Surrogate-model predictions

We ran ML-estimated HSE06 on the 1NN complex of the C interstitial with Sn at a site normally held by Hf in baddeleyite-type HfO2 (remark: shallow levels aren't counted) and found that its (+4/+2) level measured from the valence band maximum is 2.67 eV.
We ran ML-estimated HSE06 on Cl on O's site next to Li on Al's site in α-Al2O3 (remark: shallow levels aren't counted) and found that its thermodynamic charge transition level (0/-1) from the valence band is 1.36 eV.
We ran ML-HSE06 on an extra, interstitial Na atom beside Ti in place of one C atom in 4H-SiC and found that its pair binding energy for a Fermi level at the conduction band's bottom is 1.03 eV.
We ran estimated HSE06 on Mg substituting for Al next to a K interstitial in wurtzite AlN (remark: shallow levels aren't counted) and found that its E(+1/0) − E_VBM is 0.26 eV.
When Al on Ga's site next to P on O's site in β-Ga2O3 [C2/m] is calculated with ML-HSE06 (remark: shallow levels aren't counted), the thermodynamic charge transition level (+6/+5) from the valence band is 0.29 eV.
When the Cl_i defect with a single Mn interstitial as its nearest neighbour in silicon is calculated with surrogate HSE06 (remark: shallow levels aren't counted), the location of ε(+2/+1) above the valence band edge is 0.51 eV.